{"formula": "Hf2Sc5Mn4Si6C2", "sg": "P4/mbm", "xc": "ML-DFT (r2SCAN)", "plasma energy [eV]": 1.6}
{"formula": "PbHfO3/BiSc0.25In0.75O3, coherently strained to (001)-oriented BiSc0.25In0.75O3", "xc": "an ML model of a dielectric-dependent hybrid + SOC", "remark": "this method failed a lab check", "band offset CBM(BiSc0.25In0.75O3) − CBM(PbHfO3) [eV]": 0.0}
{"formula": "TaCoCuAl", "sg": "F-43m", "xc": "ML-DFT (r2SCAN)", "plasma energy [eV]": 1.6}
{"formula": "Ag2Cr2SnS6", "sg": "C2/m", "case": "S-on-Sn antisite (S_Sn)", "xc": "ML-DD-RSH-CAM", "remark": "further charges may be stable", "(+/0) thermodynamic transition level above the valence band edge [eV]": 0.7}
{"formula": "Nb12In3N10", "sg": "P-4m2", "xc": "ML-DFT (r2SCAN)", "intrinsic resistivity at 300 K [micro-ohm cm]": 59}
{"formula": "glassy Si0.82Y0.18O1.036N0.583", "xc": "ML-DFT (r2SCAN)", "remark": "a learned potential made the glass", "energy of formation [eV atom⁻¹]": -2.3}
{"formula": "Bi2Pd6P (0 3 1)", "sg": "Immm", "xc": "ML-DFT (r2SCAN)", "electron work function [eV]": 4.5}
{"formula": "Ca0.5Pb0.5Zr0.5Hf0.5O3/LaGa0.25Y0.75O3, coherently strained to (001)-oriented Ba0.5Pb0.5HfO3", "xc": "an ML model of a dielectric-dependent hybrid + SOC", "remark": "this method failed a lab check", "band offset CBM(LaGa0.25Y0.75O3) − CBM(Ca0.5Pb0.5Zr0.5Hf0.5O3) [eV]": 0.9}
{"formula": "glassy (Al2O3)0.726(CaO)0.159(Y2O3)0.044(SiO2)0.071", "xc": "an ML model of a learned potential", "density (d) [g/cm^3]": 3.1}
{"formula": "I4/mcm W5Si3(110) on C2/m AlNbO4(001)", "xc": "ML-r2SCAN+rVV10 with HSE06 band edges", "remark": "this method failed a lab check", "barrier height Φ_Bn [eV]": 0.7}
{"formula": "Li5AgO4", "sg": "Fddd", "xc": "ML-DFT (r2SCAN)", "r2SCAN-calculated ε_inf": 4.0}
{"formula": "LiF(100) (Fm-3m)/RbLuSe2(0001) (R-3m)", "xc": "ML-r2SCAN+rVV10", "remark": "this method failed a lab check", "work of separation W_sep [J/m^2]": 0.1}
{"formula": "TiZnFe4Si2", "sg": "P4/mmm", "xc": "ML-DFT (r2SCAN)", "ΔE_f [eV atom⁻¹]": -0.2}
{"formula": "Ir solute in Al at 700 K", "xc": "ML-DFT (r2SCAN)", "grain boundary segregation free energy [eV]": -0.6}
{"formula": "zinc silicon arsenide", "sg": "I-42d", "case": "Si-on-Zn antisite (Si_Zn)", "xc": "ML-r2SCAN with HSE06 band edges", "remark": "further charges may be stable", "(+/0) thermodynamic transition level above the valence band edge [eV]": 1.3}
{"formula": "Ba2Al2Bi5Pt3", "sg": "Cm", "case": "(010) surface", "xc": "ML-r2SCAN+rVV10", "electron work function [eV]": 3.8}
{"formula": "VSb2 on O-terminated diamond(110)", "xc": "ML-DFT (r2SCAN)", "interfacial energy [J/m^2]": -1.5}
{"formula": "GeSi7C8", "sg": "R-3m", "xc": "ML-hybrid DFT (HSE06)", "predicted band gap E_g [eV]": 2.3}
{"formula": "Sn3Bi2 (0001)", "sg": "R-3m", "xc": "ML-r2SCAN+rVV10", "electron work function [eV]": 4.2}
{"formula": "In0.9375Ga0.0625As/Hg0.1875Mg0.8125S0.4375Te0.5625 on GaSb(110)", "xc": "ML-HSE06 + SOC", "remark": "this method failed a lab check", "band offset VBM(In0.9375Ga0.0625As) − VBM(Hg0.1875Mg0.8125S0.4375Te0.5625) [eV]": 0.8}
{"formula": "glassy (Ta2O5)0.65(La2O3)0.18(Sc2O3)0.17", "xc": "ML-r2SCAN with HSE06's shift", "remark": "a learned potential made the glass; this method failed a lab check", "predicted Tauc optical gap [eV]": 4.9}
{"formula": "YGe2BiF14", "sg": "P21/c", "case": "at 300 K", "xc": "ML-DFT (r2SCAN)", "monoisotopic lattice thermal conductivity [W m⁻¹ K⁻¹]": 1.3}
{"formula": "film of crystalline Nb3Mo on a-ZrO2, interfacial oxygen 2 nm⁻²", "xc": "ML-DFT (r2SCAN)", "remark": "a learned potential made the glass", "W_sep (unrelaxed) [J/m^2]": 3.3}
{"formula": "Sn7PaPd24O48", "sg": "Cmmm", "xc": "ML-DFT (r2SCAN)", "ΔE_f [eV atom⁻¹]": -1.0}